ML-r²SCAN gives TcAgF5 [C2/c, monoclinic] a m_e* of 3.8 m_0.
ML-r2SCAN+rVV10 gives CdNaP [P-6m2, hexagonal] (temperature: 300) a lattice contribution to the thermal conductivity at 300 K (directional average, single isotope per element, r2SCAN + BTE) of 2.57 W/m·K.
ML-r2SCAN+rVV10 gives the (017) surface of Sr3Pt4Ga4 [Immm] a work function φ of 3.35 eV.
ML-r2SCAN, from the Fermi surface predicts that InZn3N3 [Fm-3m, cubic] has an average plasma frequency ω_p of 1.46 eV.